Calculated results with some random noise added

## sinoite (Si₂N₂O), complex of N-site C and the N vacancy (C_N–V_N)
approximate HSE06 results
remark: C_N–v_N can rearrange into a lower defect; at or just beyond a band edge in HSE06
(3-/2-) defect level above the top of the valence band: 6.9 eV

## cassiterite (SnO₂), complex of Sn-site Al and Sn-site Ga (Al_Sn–Ga_Sn)
approximate HSE06 results
(2-/-) defect level above the top of the valence band: 1.78 eV